Estimated by a model fitted to DFT

Crystal, Method, Remark, Interface separation energy [J/m2]
P6/mmm YCo5(11-21) on Pm-3m LaMg(100), surrogate r2SCAN+rVV10, -, 2.87
YPt3 (100)/cubic ZnS (110), surrogate r2SCAN+rVV10, this method failed a lab check: work of separation, 1.67
NbGe2 (10-10)/Ti3AlN (100), surrogate r2SCAN+rVV10, -, 3.13
HfB2 (10-11)/SrTa2O6 (100), surrogate r2SCAN+rVV10, this method failed a lab check: work of separation, 1.19